The following values are all machine-learning estimates of the named functional's results, rather than calculations or measurements. Some random noise has been added.

In the ML-HSE06 description of Co substituting for Ge directly beside the La_Si substitutional defect in SiGe, ordered as zinc blende (the real alloy is random), the neutral-pair binding energy (positive when the pair is more stable than its separate neutral parts) is about 2.1 eV.
Property: trap binding energy (last interstitial only, all species neutral, positive if trapped); system: Si containing one S atom in an interstitial position attached to a vacant site bordered by two B in substitutional positions; ML-HSE06 value: 5.8 eV.
Result for Te occupying one Si site at the interface of Y3Au2 on Si(001) (remark: an idealized interface), ML-r2SCAN level, segregation energy (best interface site versus semiconductor bulk, negative values favour pile-up): -2.9 eV.
For a system consisting of the Sb(0001)/Nb-ended NbB2(0001) (aluminium diboride structure) junction incorporating S at 1.14 monolayer coverage (remark: not checked against measurements), the ML-r2SCAN work of separation (relaxed, with the impurity staying on whichever surface gives the lower energy) is about 0.2 J/m².
Density functional theory with ML-r2SCAN puts the relaxed adhesion energy (work per area to split the interface, minimized over which surface keeps the impurity) for the CoAl(110)-on-ε-TaN-type TaN(11-20) interface carrying C at 10.2 atoms per nm² (remark: not checked against measurements) at 1.2 J/m².
For SiGe, ordered as zinc blende (the real alloy is random) containing S occupying one Ge site and the In_Ge substitutional defect as nearest neighbours, we find the ML-HSE06 binding energy (energy released when two neutral defects form a neutral pair) to be 1.7 eV.
For an interface holding 1/4 ML of Mn between Re(0001) and Pb-ended PbTiO3(100) (tetragonal perovskite structure) (remark: this method failed a lab check: a work of adhesion's change between two substrates), the relaxed film-substrate work of separation expected from ML-r2SCAN+rVV10 is about 2.2 J/m2.
Density functional theory with ML-r2SCAN+rVV10 puts the relaxed separation work (lower of the values for leaving the impurity on the film or on the substrate) for Pd(001) bonded to tungsten carbide-type MoC(10-10) with S at a dose of 2.7e14 cm^-2 in between (remark: this method has passed no lab check, and failed one on pairs that react) at 3.0 J/m².
System: the nearest-neighbour configuration of the Ta adatom and Ni occupying one Te site in monolayer MoTe2; functional: ML-HSE06; binding energy (drop in energy from two distant neutral defects to one neutral pair): 1.1 eV.
[ML-r2SCAN] The segregation energy (final minus initial energy as the dopant leaves the semiconductor interior for the best interface site) for one Zr atom in an interstitial position where Ca5Ge3 (relaxed from COD 1525750) meets Si(001) (remark: an idealized interface) is -1.21 eV.
The ML-r2SCAN data give the interface segregation energy (lowest-energy interface site minus semiconductor bulk site) for an interstitial Au atom located at the Si(001)/amorphous Si0.9Ge0.1O2 boundary (remark: an idealized interface; a learned potential made the glass) as -1.5 eV.
ML-HSE06 puts the interstitial detachment energy (cost of moving the added interstitial far from the cluster, all species neutral) for a vacant site bordered by one B in substitutional positions in Si after capturing a single Zr interstitial at about 3.9 eV.
The ML-HSE06 number for the pair dissociation energy (energy needed to split the neutral pair into isolated neutral defects) of HfO2 (P21/c) containing the P-on-Hf substitution and Br on the O sublattice as nearest neighbours is 1.8 eV.
Going by ML-HSE06, the defect binding energy (pair and separate parts all uncharged, positive means bound) for the nearest-neighbour configuration of C on the Ge sublattice and the Zr-on-Ge substitution in SiGe, ordered as zinc blende (the real alloy is random) should be 0.95 eV.
For a system consisting of vanadium on the Sn sublattice and interstitial Mn in adjacent positions in the rutile SnO2 lattice, the ML-HSE06 defect binding energy (pair and separate parts all uncharged, positive means bound) is about 1.7 eV.
The ML-HSE06 value of the binding energy (cost of moving the two defects far apart, all species neutral) for F at a site normally held by Ge with the Zr_i defect as its nearest neighbour in SiGe, ordered as zinc blende (the real alloy is random) is 2.5 eV.
With exchange and correlation described by ML-r2SCAN, the segregation energy per atom (most stable interface position minus a position inside the semiconductor) for one Pd atom in an interstitial position at the buried interface of Ir-covered SiGe(110) (remark: an idealized interface) is -1.74 eV.
Property: segregation energy per atom (most stable interface position minus a position inside the semiconductor); system: Sn occupying one Si site at the ScSb (relaxed from COD 1527139)/Si(001) interface (remark: an idealized interface); ML-r2SCAN value: -0.74 eV.
